# Machine-learning estimates for known or invented materials (not simulated directly)

We ran ML-r2SCAN+rVV10 on amorphous C98H2 at 3.152 g/cm³ (remark: a learned potential made the glass) and found that its Young's modulus is 711 GPa.
When amorphous SiBO$_x$N$_y$ (Si:B = 52:48, O:N = 78:22) is calculated with ML-r2SCAN+rVV10 (remark: a learned potential made the glass), the Young's modulus is 65 GPa.